Surrogate-model predictions

- 2H-MoS2, Sn_Mo-V_Mo pair: surrogate HSE06 binding energy (positive if they attract) (Fermi level at mid-gap) 0.71 eV
- m-HfO2, sodium at a hafnium site next to an oxygen atom at an interstitial site: estimated HSE06 (remark: shallow levels aren't counted) ε(-3/-5) − E_V 3.2 eV